# Properties predicted by machine learning for real and hypothetical materials

When N3Fe4 in R-3 is calculated with ML-r²SCAN, the elastic constant (C44) is 55 GPa. When KSc4O6 in P21/m is calculated with ML-r²SCAN, the elastic constant (C44) is 45 GPa. When Al3Au2Zn2 in C2/m, No. 12 is calculated with ML-r²SCAN, the elastic constant (C44) is 47 GPa. When W2Rh3Cu3 in P63/mmc, No. 194 is calculated with ML-r²SCAN, the elastic constant (C44) is 79 GPa. We ran ML-r2SCAN+rVV10 on Cr2GaTe4 in C2/m, No. 12 and found that its elastic constant (C44) is 25 GPa. We ran ML-r²SCAN on In2BAs3O12 in P63/m, No. 176 and found that its elastic constant (C44) is 32 GPa. When ZrHfCTe in P-6m2, No. 187 is calculated with ML-r²SCAN, the elastic constant (C44) is 114 GPa. When Sn4Fe3V3 in P-3m1, No. 164 is calculated with ML-r²SCAN, the elastic constant (C44) is 43 GPa. We ran ML-r²SCAN on Mn3SiC in Pm-3m and found that its elastic constant (C44) is 73 GPa. When W7Ti3N12 in P-31m, No. 162 is calculated with ML-r²SCAN, the elastic constant (C44) is 187 GPa. We ran ML-r²SCAN on SrMgAgZn2 in Imm2 and found that its elastic constant (C44) is 20 GPa. When CH4N3Rb in Pnma, No. 62 is calculated with ML-r2SCAN+rVV10, the elastic constant (C44) is 13 GPa. We ran ML-r²SCAN on ZrAuV2 in Cmcm and found that its elastic constant (C44) is 60 GPa. We ran ML-r²SCAN on Ga2CuAg in P2/m, No. 10 and found that its elastic constant (C44) is 32 GPa. When Cu2Yb in Imma, No. 74 is calculated with ML-r²SCAN, the elastic constant (C44) is 36 GPa. We ran ML-r²SCAN on Cr4AuGaN2 in P-6m2 and found that its elastic constant (C44) is 85 GPa.